Machine-learning estimates, not calculations

{"formula": "HfZrO4", "sg": "Pc", "case": "Ga on Hf's site next to Se on O's site, an ordered alloy", "xc": "surrogate HSE06", "remark": "shallow levels aren't counted", "transition level above valence band (+3/+1) [eV]": 1.61}
{"formula": "α-Al2O3", "sg": "R-3c", "case": "Ta on Al's site next to interstitial F", "xc": "ML-estimated HSE06", "remark": "shallow levels aren't counted", "transition level above valence band (+1/0) [eV]": 5.1}
{"formula": "w-AlN", "case": "Zr_Al-P_N associate", "xc": "ML-estimated HSE06", "remark": "shallow levels aren't counted", "transition level above valence band (+4/+3) [eV]": 0.02}
{"formula": "baddeleyite-type HfO₂", "case": "Mn_Hf-Mg_Hf associate", "xc": "ML-HSE06", "remark": "shallow levels aren't counted", "transition level above valence band (-1/-2) [eV]": 1.62}
{"formula": "zinc-blende ZnTe", "case": "Fᵢ-Mo_Zn associate", "xc": "ML-predicted HSE06", "remark": "shallow levels aren't counted", "transition level above valence band (+1/0) [eV]": 0.02}
{"formula": "alpha-quartz SiO₂", "sg": "P3₂21", "case": "Y_Si-Mg_Si associate", "xc": "surrogate HSE06", "remark": "shallow levels aren't counted", "transition level above valence band (0/-1) [eV]": 2.6}
{"formula": "HfSiO4", "sg": "I41/amd", "case": "Ge on Si's site next to W on Si's site", "xc": "ML-HSE06", "remark": "shallow levels aren't counted", "transition level above valence band (+1/0) [eV]": 4.16}
{"formula": "rhombohedral perovskite AlLaO₃", "case": "Nb_La-Mo_La associate", "xc": "estimated HSE06", "remark": "shallow levels aren't counted", "transition level above valence band (+3/+2) [eV]": 2.95}
{"formula": "zinc-blende InP", "sg": "F-43m", "case": "As on In's site next to F on P's site", "xc": "surrogate HSE06", "remark": "shallow levels aren't counted", "transition level above valence band (+2/+1) [eV]": 0.94}
{"formula": "4H-SiC", "sg": "P6₃mc", "case": "Zn_C-As_Si associate", "xc": "surrogate HSE06", "remark": "shallow levels aren't counted", "transition level above valence band (0/-1) [eV]": 1.32}
{"formula": "cubic Y2O3", "sg": "Ia-3", "case": "Cl on O's site next to La on Y's site", "xc": "ML-estimated HSE06", "remark": "shallow levels aren't counted", "transition level above valence band (+3/+2) [eV]": 0.28}
{"formula": "InGaZnO4", "sg": "P2/m", "case": "Be on Zn's site next to a vacancy of In, an ordered alloy", "xc": "ML-predicted HSE06", "remark": "shallow levels aren't counted", "transition level above valence band (+1/0) [eV]": 0.7}
{"formula": "baddeleyite (ZrO₂)", "case": "Ti_Zr-Ba_Zr associate", "xc": "ML-estimated HSE06", "remark": "shallow levels aren't counted", "transition level above valence band (0/-2) [eV]": 1.75}
{"formula": "wurtzite GaN", "sg": "P6₃mc", "case": "Sr_Ga-Fe_Ga associate", "xc": "estimated HSE06", "remark": "shallow levels aren't counted", "transition level above valence band (0/-1) [eV]": 0.92}
{"formula": "wurtzite ZnO", "case": "N_O-Cd_Zn associate", "xc": "surrogate HSE06", "remark": "shallow levels aren't counted", "transition level above valence band (+3/0) [eV]": 0.54}
{"formula": "bixbyite In₂O₃", "case": "S_O-Cl_O associate", "xc": "ML-HSE06", "remark": "shallow levels aren't counted", "transition level above valence band (+3/+1) [eV]": 1.3}
{"formula": "rutile SnO₂", "case": "Mnᵢ-Kᵢ associate", "xc": "ML-estimated HSE06", "remark": "shallow levels aren't counted", "transition level above valence band (+2/+1) [eV]": 2.35}
{"formula": "beta-Ga₂O₃", "sg": "C2/m", "case": "Crᵢ-Mo_Ga associate", "xc": "ML-estimated HSE06", "remark": "shallow levels aren't counted", "transition level above valence band (+2/+1) [eV]": 2.63}
{"formula": "cubic Sc₂O₃", "sg": "Ia3̄", "case": "Kᵢ-Crᵢ associate", "xc": "ML-HSE06", "remark": "shallow levels aren't counted", "transition level above valence band (+4/+3) [eV]": 1.59}
{"formula": "2H-MoS₂", "case": "Zr_Mo-Al_Mo associate", "xc": "estimated HSE06", "remark": "shallow levels aren't counted", "transition level above valence band (-1/-2) [eV]": 0.19}
{"formula": "CuAu-I ordered InGaAs2", "sg": "P-4m2", "case": "Ge on In's site next to interstitial Fe, an ordered alloy", "xc": "ML-predicted HSE06", "remark": "shallow levels aren't counted", "transition level above valence band (+2/+1) [eV]": 0.27}
{"formula": "zinc-blende Si₀.₅Ge₀.₅", "case": "Vac_Ge-Mg_Ge associate, long-range-ordered alloy", "xc": "estimated HSE06", "remark": "shallow levels aren't counted", "transition level above valence band (-2/-3) [eV]": 1.08}
{"formula": "diamond cubic Si", "sg": "Fd3̄m", "case": "Te_Si-Ag_Si associate", "xc": "surrogate HSE06", "remark": "shallow levels aren't counted", "transition level above valence band (0/-1) [eV]": 0.91}